InMg₂(PO₄)₃ in P6₃/m, No. 176 was studied in ML-r²SCAN with spin–orbit coupling, where its valence-band spin-splitting strength αv equals 0.0000 eV Å.
C15H15IN2O4 in Cc was studied in ML-r²SCAN with spin–orbit coupling, where its valence-band spin-splitting strength αv equals 0.0948 eV Å.
Within ML-r²SCAN with spin–orbit coupling, C₁₄H₁₄BrFO₄ in P-1, No. 2 is found to have a valence-band spin-splitting strength αv of 0.0000 eV Å.
Within ML-r²SCAN with spin–orbit coupling, H₄Mn₂O₉ in P-3c1, No. 165 is found to have a valence-band spin-splitting strength αv of 0.0000 eV Å.